Machine-learning estimates, not calculations

Calculations on In_{Hf}–Te_{O} in m-HfO2 with ML-predicted HSE06 hybrid DFT yield a binding energy (isolated defects minus complex) for neutral defects of 2.18 eV.

With ML-HSE06 hybrid DFT, we obtain for Ga on C's site next to interstitial Li in 4H-SiC (P63mc) (remark: shallow levels aren't counted) a transition level ε(+1/0) measured from the VBM of 0.75 eV.